Estimated by a model fitted to DFT

hafnon, HfSiO4, Hf monovacancy directly beside substitutional Cd on the Hf site by ML-HSE06 (remark: shallow levels aren't counted) => -4/-6 transition level relative to the CBM (downward) 4.5 eV
bulk 2H-WS2, complex of a F_S substitution and a Cl_i interstitial by ML-estimated HSE06 (remark: shallow levels aren't counted) => CBM-referenced depth of ε(0/-1) 0.21 eV
anatase TiO2 [I41/amd], single Lu atom replacing Ti next to interstitial Ni by ML-estimated HSE06 (remark: shallow levels aren't counted) => charge transition level (+2/+1) below the conduction band minimum 2.88 eV
C-type Y2O3, interstitial Na next to P occupying one Y site by estimated HSE06 (remark: shallow levels aren't counted) => charge transition level (+1/-1) below the conduction band minimum 1.33 eV
zinc-blende CdTe, Na in place of one Cd atom next to W replacing a Cd atom by surrogate HSE06 (remark: shallow levels aren't counted) => transition level below conduction band (0/-1) 0.23 eV
4H-SiC, complex of O in place of one C atom and interstitial Mn by ML-estimated HSE06 (remark: shallow levels aren't counted) => transition level below conduction band (+1/0) 0.77 eV
β-Si3N4 [P63/m], single P atom replacing N directly beside one O atom in an interstitial position by ML-predicted HSE06 (remark: shallow levels aren't counted) => +2/+1 level below the conduction band minimum 4.76 eV
wurtzite ZnO, Si on the O sublattice adjacent to Li occupying one Zn site by surrogate HSE06 (remark: shallow levels aren't counted) => +5/+4 thermodynamic level below the CBM 1.92 eV
InGaZnO4 [P2/m], nearest-neighbor pair of an O interstitial and a Mg_Zn substitution, an ordered alloy by ML-predicted HSE06 (remark: shallow levels aren't counted) => energy of the 0/-2 transition below the conduction band bottom 0.29 eV
wurtzite GaN, P on the Ga site beside Li substituting for Ga by ML-predicted HSE06 (remark: shallow levels aren't counted) => ε(+1/0) measured down from the conduction band edge 2.68 eV
α-quartz SiO2 [P3221], 1NN complex of substitutional Re on the Si site with the Al-on-Si substitution by ML-estimated HSE06 (remark: shallow levels aren't counted) => energy of the 0/-1 transition below the conduction band bottom 2.49 eV
bixbyite In2O3, Br on O's site next to Ge on In's site by ML-estimated HSE06 (remark: shallow levels aren't counted) => energy of the +4/+2 transition below the conduction band bottom 2.5 eV
alpha-quartz GeO2, substitutional Al on the Ge site and the Cl_i defect on neighbouring sites by ML-HSE06 (remark: shallow levels aren't counted) => depth of the +2/+1 level below the CBM 5.46 eV
monoclinic HfO2, first-neighbour pair formed by the Te_O substitutional defect and F substituting for O by ML-estimated HSE06 (remark: shallow levels aren't counted) => transition level below conduction band (-1/-3) 0 eV
monoclinic ZrO2, Y_Zr-V_Zr pair by estimated HSE06 (remark: shallow levels aren't counted) => E_C − ε(-3/-5) 2.92 eV
beta-Ga2O3 [C2/m], interstitial Li beside an extra, interstitial Ga atom by ML-predicted HSE06 (remark: shallow levels aren't counted) => ε(+2/0) measured down from the conduction band edge 0.05 eV
alpha-Al2O3 [R-3c], Hf_Al-Ni_i pair by surrogate HSE06 (remark: shallow levels aren't counted) => charge transition level (0/-1) below the conduction band minimum 1.09 eV
zircon, ZrSiO4, Fe interstitial in the first coordination shell of a single Na atom replacing Zr by surrogate HSE06 (remark: shallow levels aren't counted) => transition level below conduction band (+2/+1) 5.75 eV
Si-I, V_Si-Na_i pair by estimated HSE06 (remark: shallow levels aren't counted) => charge transition level (0/-1) below the conduction band minimum 0.45 eV
Hf0.5Zr0.5O2 in hafnia's polar orthorhombic form, with Hf and Zr in alternate (001) planes, N on O's site next to S on O's site by ML-HSE06 (remark: shallow levels aren't counted) => charge transition level (+5/+3) below the conduction band minimum 4.2 eV
bulk hexagonal BN, Re_B substitution paired with S in place of one N atom by ML-estimated HSE06 (remark: shallow levels aren't counted) => energy of the 0/-1 transition below the conduction band bottom 1.4 eV
B1 MgO, complex of the N-on-O substitution and Zn occupying one Mg site at nearest-neighbour separation by ML-HSE06 (remark: shallow levels aren't counted) => charge transition level (0/-1) below the conduction band minimum 4.09 eV
diamond, S_C-Se_C pair by surrogate HSE06 (remark: shallow levels aren't counted) => CBM-referenced depth of ε(0/-1) 0.83 eV
wurtzite AlN [P63mc], Nb-on-Al substitution next to the Te_N substitutional defect by ML-HSE06 (remark: shallow levels aren't counted) => distance of the +2/+1 level below the conduction band 2.62 eV